Compound  Theory  Remark  Φ_Bn [eV]
Si(100)–PtGe2 interface  ML-r2SCAN with HSE06 band edges  this method failed a lab check  0.72
YSn3 on ZnS(110)  ML-r2SCAN with HSE06 band edges  this method failed a lab check  1.22
Si(110)–RhO2 interface, with interfacial Ir  ML-r2SCAN with HSE06 band edges  this method failed a lab check  0.58
H-terminated diamond(110)–YIr interface  ML-r2SCAN with HSE06 band edges  this method failed a lab check  4.09
4H-SiC(000-1)–WNi4 interface  ML-r2SCAN with HSE06 band edges  this method failed a lab check  1.33
Nb3Os on SiGe(001)  ML-r2SCAN with HSE06 band edges  this method failed a lab check  0.54
AlN(10-10)–OsB2 interface  ML-r2SCAN with HSE06 band edges  this method failed a lab check  2.21
3C-SiC(100)–Li interface  ML-r2SCAN with HSE06 band edges  this method failed a lab check  0.42
AlSb(001)–Hf5Ge3 interface  ML-r2SCAN with HSE06 band edges  this method failed a lab check  0.98
Si(100)–ErSb interface, with interfacial Ti  ML-r2SCAN with HSE06 band edges  this method failed a lab check; 4f levels left out  0.33
CaSi2 on 3C-SiC(110)  ML-r2SCAN with HSE06 band edges  this method failed a lab check  0.55
AlAs(110)–ErPt3 interface  ML-r2SCAN with HSE06 band edges  this method failed a lab check; 4f levels left out  0.93